Values estimated by a neural network

| compound | theory | remark | static k value |
|---|---|---|---|
| a-In₀.₇₆Pb₀.₂₄O₁.₃₈ | ML-r²SCAN | a learned potential made the glass | 17.7 |
| amorphous Sn47Si29Hf14Ba10 oxide | ML-r²SCAN | a learned potential made the glass | 11.4 |
| amorphous aluminum silicon scandium oxynitride (Si/(Al+Si+Sc) = 0.36, Sc/(Al+Si+Sc) = 0.21, N/(N+O) = 0.25) | ML-r²SCAN | a learned potential made the glass | 9.8 |
| amorphous boron oxynitride (N/(N+O) = 0.5) | ML-r²SCAN | a learned potential made the glass | 4.66 |
| amorphous Zr44Cu42La14 oxide | ML-r²SCAN | a learned potential made the glass | 21.1 |
| a-Al₀.₁₃Se₀.₈₇ | ML-r²SCAN | a learned potential made the glass | 8.8 |
| amorphous Pd50Zr34P16 oxynitride with 25% N | ML-r²SCAN | a learned potential made the glass | 18.5 |
| amorphous Nb40As21Se39 | ML-r²SCAN | a learned potential made the glass | 18.0 |
| amorphous aluminum hafnium oxynitride (Hf/(Al+Hf) = 0.11, N/(N+O) = 0.37) | ML-r²SCAN | a learned potential made the glass | 10.7 |
| amorphous aluminum zirconium oxynitride (Zr/(Al+Zr) = 0.21, N/(N+O) = 0.41) | ML-r²SCAN | a learned potential made the glass | 13.0 |
| amorphous Al80Sr20 oxide | ML-r²SCAN | a learned potential made the glass | 9.1 |
| amorphous Al38In36Zn26 oxide | ML-r²SCAN | a learned potential made the glass | 12.2 |
| amorphous Ti54Nb29La17 oxide | ML-r²SCAN | a learned potential made the glass | 28.2 |
| amorphous Al80Sr12La8 oxide | ML-r²SCAN | a learned potential made the glass | 10.2 |
| a-Nb₀.₆₉P₀.₂₆Si₀.₀₅O₂.₄₇₅ | ML-r²SCAN | a learned potential made the glass | 16.0 |
| amorphous silicon boron calcium oxynitride (B/(Si+B+Ca) = 0.15, Ca/(Si+B+Ca) = 0.09, N/(N+O) = 0.55) | ML-r²SCAN | a learned potential made the glass | 7.01 |
| amorphous La74Zr14Al8Si4 oxynitride with 45% N | ML-r²SCAN | a learned potential made the glass | 27.3 |
| a-Al₀.₂₂B₀.₁₇C₀.₄₈N₀.₁₃ (2.914 g/cc) | ML-r²SCAN | a learned potential made the glass | 12.8 |
| a-Ti₀.₄₄W₀.₃Hf₀.₂₆O₂.₃ | ML-r²SCAN | a learned potential made the glass | 17.8 |
| a-Ga₀.₂₄Ge₀.₄₁Te₀.₃₅ | ML-r²SCAN | a learned potential made the glass | 20.1 |
| a-Al₀.₃₉Sn₀.₀₅Te₀.₂₇Se₀.₂₉ | ML-r²SCAN | a learned potential made the glass | 12.6 |
| amorphous In51Si34Ga15 oxide | ML-r²SCAN | a learned potential made the glass | 10.7 |
| amorphous La79Si16Hf5 oxide | ML-r²SCAN | a learned potential made the glass | 22.6 |
| amorphous Zn60As40 oxide | ML-r²SCAN | a learned potential made the glass | 11.1 |